Surrogate-model predictions

HfZrO4 (Pc), one Ca atom in place of a host Hf atom next to a single Cr interstitial, an ordered alloy
functional: surrogate HSE06
remark: shallow levels aren't counted
depth of the +1/0 level below the CBM: 3.02 eV

hexagonal La2O3, extra Cl atom between lattice sites next to Sn on the La sublattice
functional: ML-HSE06
remark: shallow levels aren't counted
transition level below conduction band (+4/+2): 5 eV

monoclinic ZrO2 (P21/c), Mn_i defect and a single Be atom replacing Zr on neighbouring sites
functional: surrogate HSE06
remark: shallow levels aren't counted
charge transition level (0/-1) below the conduction band minimum: 1.93 eV

crystalline InGaZnO4, with Ga and Zn ordered in rows, Mn_Zn-Zr_Ga complex
functional: ML-predicted HSE06
remark: shallow levels aren't counted
CBM-referenced depth of ε(+2/+1): 2.07 eV

polar orthorhombic HfO2 (Pca21), lutetium substituting for hafnium next to yttrium substituting for hafnium
functional: ML-estimated HSE06
remark: shallow levels aren't counted
depth of the +2/+1 level below the CBM: 5.69 eV

diamond-cubic Ge (Fd-3m), Al at a substitutional site next to the vanadium interstitial
functional: ML-estimated HSE06 hybrid DFT
remark: shallow levels aren't counted
(+1/0) defect level below the bottom of the conduction band: 0.22 eV

zinc-blende GaAs, Ni_i-Ni_i complex
functional: ML-predicted HSE06
remark: shallow levels aren't counted
distance of the +1/0 level below the conduction band: 1.14 eV

cubic BN, Cu interstitial next to the Na interstitial
functional: ML-estimated HSE06
remark: shallow levels aren't counted
+3/+2 transition level relative to the CBM (downward): 5.29 eV

quartz (SiO2) (P3221), single Br atom replacing O in the first coordination shell of Nb on the Si sublattice
functional: surrogate HSE06
remark: shallow levels aren't counted
depth of the +1/0 level below the CBM: 3.36 eV